Output of a DFT surrogate for materials that may not exist (not calculations):

With ML-r2SCAN, we obtain for Mg3Si2Al (space group Fd-3m) an optical reflectivity R at 450 nm of 65 %.
Calculations on tetragonal intermetallic CrCu₂Fe₅ (space group I4/mmm) with ML-r2SCAN yield an optical reflectivity R at 450 nm of 58 %.
With ML-r2SCAN, we obtain for orthorhombic intermetallic CaZrNiIr (space group Fmm2) an optical reflectivity R at 450 nm of 47 %.
With ML-r2SCAN, we obtain for Ca3Cu2Ga3 (space group Cmcm) an optical reflectivity R at 450 nm of 55 %.
Calculations on tetragonal intermetallic LaRuMgV (space group P4/nmm) with ML-r2SCAN yield an optical reflectivity R at 450 nm of 56 %.
Calculations on Ta3Nb8V9Cr9Rh2 (space group P1) with ML-r2SCAN yield an optical reflectivity R at 450 nm of 57 %.
With ML-r2SCAN, we obtain for hexagonal MgTi₁₂Ni₆Te₂Mo₃ (space group P6̄2m) an optical reflectivity R at 450 nm of 53 %.
Calculations on orthorhombic intermetallic SrFeCu₁₀ (space group Pmmm) with ML-r2SCAN yield an optical reflectivity R at 450 nm of 58 %.
Calculations on cubic intermetallic Au₃In₇ (space group Im3̄m) with ML-r2SCAN yield an optical reflectivity R at 450 nm of 81 %.
With ML-r2SCAN, we obtain for rhombohedral CoTi₂Ta₃O₁₂ (cobalt titanium tantalum oxide) (space group R3̄) an optical reflectivity R at 450 nm of 16 %.
Calculations on CoSb2 (space group Pnnm) with ML-r2SCAN yield an optical reflectivity R at 450 nm of 56 %.
With ML-r2SCAN, we obtain for hexagonal AgTaSe₂ (silver tantalum selenide) (space group P6₃/mmc) an optical reflectivity R at 450 nm of 29 %.
With ML-r2SCAN, we obtain for monoclinic intermetallic ScMg₃Pt (space group C2/m) an optical reflectivity R at 450 nm of 56 %.
Calculations on orthorhombic intermetallic La₂CuNi₃ (space group Pmm2) with ML-r2SCAN yield an optical reflectivity R at 450 nm of 57 %.
Calculations on trigonal Ag₅Au₃Si₂ (silver gold silicide) (space group P3m1) with ML-r2SCAN yield an optical reflectivity R at 450 nm of 62 %.
Calculations on monoclinic intermetallic YCuAu₄ (space group C2/m) with ML-r2SCAN yield an optical reflectivity R at 450 nm of 48 %.